Estimated by a model fitted to DFT

formula  space group  system  method  remark  result
h-BN  P63/mmc  vacancy of N next to interstitial Li  estimated HSE06  shallow levels aren't counted  transition level above valence band (-1/-2) 5.41 eV
sapphire (Al2O3)  -  Te on O's site next to interstitial Fe  ML-estimated HSE06  shallow levels aren't counted  +6/+5 level relative to the VBM 0.1 eV